Q: What does ML-r2SCAN+rVV10 give for InSnSbS in R3m?
A: The vibrational free energy (600 K) is -213 meV/atom.

Task: estimate the ML-r2SCAN result for monoclinic C4CsKN4Ni in C2/c.
Answer: vibrational free energy (600 K) -74 meV/atom

Task: estimate the ML-r2SCAN result for beta-Ca2(SO4)2·H2O.
Answer: vibrational free energy (600 K) 22 meV/atom

Q: What does ML-r2SCAN give for tetragonal As4BaCu4O17Zr in P4212?
A: The vibrational free energy (600 K) is -48 meV/atom.